Estimated by a model fitted to DFT

Within ML-r2SCAN+rVV10, bcc potassium(111) with a trigonal titanium ditelluride (0001) overlayer is found to have a work of separation of 0.87 J/m².

monoclinic PbTi$_{3}$O$_{7}$(100) with a pyrochlore lanthanum zirconate (110) overlayer was studied in ML-r2SCAN+rVV10, where its work of separation equals 1.35 J/m².

rhombohedral Ti$_{5}$Al$_{2}$C$_{3}$(0001) with a tetragonal Pd$_{4}$Se(110) overlayer was studied in ML-r2SCAN+rVV10, where its work of separation equals 5.14 J/m².

Within ML-r2SCAN+rVV10, cubic zinc selenide (110) with a tetragonal BaNb$_{4}$O$_{6}$(001) overlayer (remark: this method failed a lab check: work of separation) is found to have a work of separation of 0.64 J/m².

Within ML-r2SCAN+rVV10, fcc lead(110) with a rhombohedral arsenic(0001) overlayer is found to have a work of separation of 0.56 J/m².

Within ML-r2SCAN+rVV10, α-Cr$_{2}$O$_{3}$(0001) with a hexagonal silver cobalt oxide (0001) overlayer is found to have a work of separation of 1.84 J/m².

Within ML-r2SCAN+rVV10, α-Al(100) with an orthorhombic copper germanium telluride (010) overlayer is found to have a work of separation of 1.01 J/m².

tetragonal Ti$_{5}$Si$_{4}$(100) with a hexagonal nickel antimonide (0001) overlayer was studied in ML-r2SCAN+rVV10, where its work of separation equals 3.84 J/m².